Au1 Gd1 La2 O6 in P-1, triclinic, neutral gold vacancy, Au-rich limit by ML-r2SCAN meta-GGA → ΔE_f 3.98 eV
Ba1 Bi2 Sr2 in P-3m1, trigonal, calculated at 300 K by ML-r2SCAN+rVV10 → isotopically pure κ_ph 1.66 W/(m·K)
Er5 Ir2 O12 in C2/m, monoclinic by ML-r2SCAN meta-GGA → ω_p 0.83 eV
Ag1 P1 S2 in R-3, rhombohedral by ML-HSE06, on the structure from r2SCAN+rVV10 → electronic contribution to the relative permittivity at the HSE06 level 6.50